Approximate values from a learned model for known or invented materials:

With ML-r2SCAN with HSE06 band edges, we obtain for Ca5Sb3 in contact with SiGe(001) (remark: this method failed a lab check) an n-SBH of 0.4 eV.